Surrogate-model predictions

Formula, Space group, System, Functional, Remark, Result
ferroelectric orthorhombic HfO2, -, As_O-Sn_Hf pair, estimated HSE06, -, binding energy (positive if they attract) (between neutral defects) 0.63 eV
"hafnon, HfSiO4", -, Mg occupying one Si site and the N_O substitutional defect side by side, ML-predicted HSE06, shallow levels aren't counted, -2/-3 charge-state transition energy above the VBM 4.25 eV
TaN, P-6m2, "Co substituting N and migrating via a N vacancy, WC-type", estimated r2SCAN, -, rate-limiting migration barrier 4.79 eV
4H-SiC, P63mc, Al on C's site next to O on Si's site, ML-predicted HSE06, -, association energy for Al_C(0) + O_Si(+1) → Al_C–O_Si(+1) 3.37 eV
LiTaO3, -, "interstitially diffusing Si, q = 0, rhombohedral", ML-estimated r2SCAN, -, migration barrier 0.93 eV
alpha-quartz SiO2, -, Mg_Si substitution next to Na at a Si site, surrogate HSE06, shallow levels aren't counted, depth of the -4/-5 level below the CBM 2.44 eV
silicon, -, Cu_i interstitial paired with interstitial F, ML-predicted HSE06, -, charge-neutral pair binding energy 1.43 eV
ZrO2, -, "diffusing Mo interstitials with charge 0, tetragonal", surrogate HSE06, -, migration barrier 1.72 eV
zinc-blende InP, -, S on P's site next to interstitial Co, ML-predicted HSE06, shallow levels aren't counted, "+2/0 level, VBM-referenced 1.34 eV"
bulk 2H-MoS2, -, Re on Mo's site next to Ti on Mo's site, estimated HSE06, -, binding energy (positive if they attract) (between neutral defects) 1.28 eV
bixbyite In2O3, -, Si on O's site next to Zr on In's site, ML-estimated HSE06, shallow levels aren't counted, E(+3/+1) − E_VBM 1.76 eV
wurtzite AlN, -, nearest-neighbour configuration of O at an interstitial site and O occupying one N site, surrogate HSE06, shallow levels aren't counted, transition level above valence band (+1/-1) 2.04 eV
α-Al2O3, -, one Cd atom in place of a host Al atom paired with interstitial N at nearest-neighbour distance, ML-predicted HSE06, shallow levels aren't counted, distance of the +1/0 level below the conduction band 6.12 eV
bulk 2H-WSe2, -, Pd_int in the +2 charge state, ML-estimated r2SCAN, -, kinetic barrier to long-range diffusion 0.96 eV
zinc-blende GaAs, -, first-neighbour pair formed by Ta substituting for Ga and Be at a site normally held by Ga, ML-predicted HSE06, -, binding energy of the complex formed via Be_Ga(-1) + Ta_Ga(+1) → Be_Ga–Ta_Ga(0) 0.31 eV
GeO2, P3121, "C migration by the interstitial mechanism, α-quartz, charge -2", ML-predicted r2SCAN, -, migration enthalpy 2 eV
rhombohedral LaAlO3, R-3c, Sn on Al's site next to interstitial O, ML-HSE06, -, binding energy for Sn_Al(0) + O_i(-2) → Sn_Al–O_i(-2) 0.44 eV
bulk 2H-WS2, -, Hf on W's site next to interstitial H, ML-estimated HSE06, -, binding energy of the complex formed via Hf_W(-1) + H_i(+1) → Hf_W–H_i(0) 1.02 eV
β-Ga2O3, -, one Co atom in an interstitial position paired with the Ti_Ga substitutional defect at nearest-neighbour distance, ML-predicted HSE06, -, binding energy (positive if they attract) (between neutral defects) 0 eV
C54 TiSi2, -, interstitial F atoms, surrogate r2SCAN, -, migration barrier 0.9 eV
ZrSiO4, -, "+2 state of the Be interstitial, zircon-type", surrogate r2SCAN, -, migration barrier 0.38 eV
zinc-blende SiGe, -, "Mn_Si-V_Ge pair, an ordered alloy", ML-predicted HSE06, shallow levels aren't counted, ε(0/-1) above the valence band maximum 0.22 eV
BN, F-43m, "+1 state of interstitial Au, zinc-blende", ML-HSE06, -, rate-limiting migration barrier 1.42 eV
tetragonal SnO, -, Si on O's site next to interstitial Li, surrogate HSE06, -, binding energy when E_F lies at the conduction band's bottom 0.37 eV